Learned estimates of DFT results.

formula  space group  method  B/G
SrZrCu6  Amm2  ML-r²SCAN  2.86
Hf3ZrAl3V3Rh2  P4/nmm  ML-r²SCAN  1.97
Zn2In2Sn  P-3m1  ML-r²SCAN  4.61
MoP3  P-1  ML-r²SCAN  1.36
TaGaTe2Se2  Pna21  ML-r²SCAN  1.56
BaMnGeS4  Fdd2  ML-r²SCAN  2.22
Sc10C3Bi4  I4/mmm  ML-r²SCAN  1.63
Sr3Ti2Nb2O12  Cm  ML-r²SCAN  1.73
Ca2InRuO6  C2/m  ML-r²SCAN+U  2.57
SrInBi2  C2/c  ML-r²SCAN+rVV10  2.78
AgMg2GeS4  I-42m  ML-r²SCAN+rVV10  4.77
Ca2InCrO6  C2/m  ML-r²SCAN+U  2.64
U3Hf4P8  R-3m  ML-r²SCAN  1.62
Pb2MnZrSe5  Cc  ML-r²SCAN+rVV10  2.04
Sr3LaRhO6  R-3c  ML-r²SCAN  2.00
Mg2Ti3O8  P4332  ML-r²SCAN  2.34
InSc2Sb2(PO4)6  R-3  ML-r²SCAN+U  1.49
ScIn2Ni3  P4/mmm  ML-r²SCAN  2.47
ZnIn4  I4/m  ML-r²SCAN  7.24
Sr2Ru2O2C  C2/m  ML-r²SCAN  2.22
Sr2CuAl7  Pmm2  ML-r²SCAN  1.54
Y2IrPdGe4  Amm2  ML-r²SCAN  3.61
Y6InSe3S2  C2/m  ML-r²SCAN+rVV10  1.75
MgMnTeO6  P42nm  ML-r²SCAN+U  1.75